Approximate values from a learned model for possibly hypothetical materials (not simulated directly).

When a substitutional C impurity at the P site in Zn3(PO4)2 (zinc phosphate) (space group R-3m) is calculated with ML-r2SCAN with HSE06 band edges (remark: further charges may be stable), the transition level above valence band (0/-1) is 1.59 eV.
When a Sn-on-Ba antisite defect in BaZnSnSe4 (space group I222) is calculated with ML-HSE06 hybrid DFT (remark: further charges may be stable), the transition level above valence band (0/-1) is 2.03 eV.
When a substitutional vanadium impurity at the Li site in Li5PaO5 (space group C2/m) is calculated with ML-r2SCAN with HSE06 band edges (remark: further charges may be stable), the transition level above valence band (0/-1) is 4.46 eV.
When a substitutional Rh impurity at the Ge site in Cd2In4SiGeP8 (space group P-1) is calculated with ML-HSE06 hybrid DFT (remark: further charges may be stable), the transition level above valence band (0/-1) is 1.06 eV.